{"formula": "KFeF₄", "sg": "Cmcm, orthorhombic", "case": "(001)-oriented surface, from the bulk band edges", "xc": "ML-HSE06", "IP [eV]": 9.65}